## BiOF (P42/n)
ML-r²SCAN results
average electron effective mass: 0.7 m_0

## BaSc2Mo3O12 (barium scandium molybdenum oxide) (No. 11)
ML-r2SCAN+U results
average electron effective mass: 5 m_0